Estimates for ideal, clean interfaces

## Fe(110) on a RuB2(100) substrate
ML-r2SCAN+rVV10 results
work of separation: 4.19 J/m²

## Pbam Pb3O4(100) on P-3m1 La2O2Se(0001)
ML-r2SCAN+rVV10 results
work of separation: 0.91 J/m²

## R-3m NaErS2(10-14) on P42/nmc Zn3P2(100)
ML-r2SCAN+rVV10 results
work of separation: 0.88 J/m²

## LaRu2(110) on a Co2MnGa(110) substrate
ML-r2SCAN+rVV10 results
work of separation: 3.92 J/m²

## I4/m Ti5Se4(100) on Pnma Ca2Sn(100)
ML-r2SCAN+rVV10 results
remark: this method failed a lab check: work of separation
work of separation: 1.06 J/m²

## AuBr(001) on a hexagonal CdSe(10-10) substrate
ML-r2SCAN+rVV10 results
work of separation: 0.23 J/m²

## KErS2(10-14) on a SrF2(110) substrate
ML-r2SCAN+rVV10 results
work of separation: 0.78 J/m²

## Cmmm BiTi8O7(010) on Im-3m Li(100)
ML-r2SCAN+rVV10 results
work of separation: 1.35 J/m²

## CoSi2(110) on an YH2(110) substrate
ML-r2SCAN+rVV10 results
work of separation: 2.44 J/m²

## BaNbO3(100) on a LiRhO2(10-14) substrate
ML-r2SCAN+rVV10 results
remark: this method failed a lab check: work of separation
work of separation: 2.71 J/m²

## CuAu(101) on a Ti2N(101) substrate
ML-r2SCAN+rVV10 results
remark: this method has passed no lab check, and failed one on pairs that react
work of separation: 2.79 J/m²

## Ag3Sn(021) on a Hf3AlN(010) substrate
ML-r2SCAN+rVV10 results
work of separation: 3.21 J/m²

## Pnma Bi2S3(100) on Pna21 ZnSiN2(010)
ML-r2SCAN+rVV10 results
work of separation: 0.65 J/m²

## NbPd3(001) on a TiN(100) substrate
ML-r2SCAN+rVV10 results
work of separation: 2.43 J/m²

## Fm-3m Cu(110) on Cmcm SrSn(001)
ML-r2SCAN+rVV10 results
work of separation: 1.76 J/m²

## P63mc CuI(0001)B on P63/mmc Li3P(0001)
ML-r2SCAN+rVV10 results
work of separation: 0.29 J/m²

## P63/mmc MnBi(10-10) on Pm-3m Sc3InN(110)
ML-r2SCAN+rVV10 results
work of separation: 1.95 J/m²

## Be(0001) on VC(001) (rock salt structure)
ML-r2SCAN+rVV10 results
remark: this method has passed no lab check, and failed one on pairs that react
work of separation: 2.6 J/m²

## P4/mmm TiAl(101) on P213 CoSi(110)
ML-r2SCAN+rVV10 results
work of separation: 3.25 J/m²

## HfSiO4(101) on a NaN3(01-12) substrate
ML-r2SCAN+rVV10 results
work of separation: 1.21 J/m²

## CuBr(111)A on a K2PdCl4(100) substrate
ML-r2SCAN+rVV10 results
work of separation: 0.24 J/m²

## YAg(100) on a PrN(100) substrate
ML-r2SCAN+rVV10 results
remark: this method failed a lab check: work of separation
work of separation: 2.24 J/m²

## cubic C(111) on a ZnWO4(110) substrate
ML-r2SCAN+rVV10 results
work of separation: 2.21 J/m²

## LaMg2(100) on a Pd3Sn(100) substrate
ML-r2SCAN+rVV10 results
work of separation: 3.37 J/m²

## Ag(111) on a Ta2Ni(110) substrate
ML-r2SCAN+rVV10 results
work of separation: 3.4 J/m²

## P4/nmm BiOF(001) on P-3m1 Rb2PtC2(10-10)
ML-r2SCAN+rVV10 results
work of separation: 0.32 J/m²

## CoSn2(101) on an YH2(111) substrate
ML-r2SCAN+rVV10 results
work of separation: 1.51 J/m²

## Y2BiO2(001) on a NaHF2(01-12) substrate
ML-r2SCAN+rVV10 results
remark: this method failed a lab check: work of separation
work of separation: 1.23 J/m²

## Rb2TeCl6(111) on a Li2S(111) substrate
ML-r2SCAN+rVV10 results
work of separation: 0.34 J/m²

## Tc(10-11) on a HfIr3(111) substrate
ML-r2SCAN+rVV10 results
work of separation: 5.74 J/m²

## Ti3AlN(110) on an AuI(001) substrate
ML-r2SCAN+rVV10 results
remark: this method failed a lab check: work of separation
work of separation: 2.05 J/m²

## LaPb3(110) on a SrHCl(001) substrate
ML-r2SCAN+rVV10 results
remark: this method failed a lab check: work of separation
work of separation: 0.38 J/m²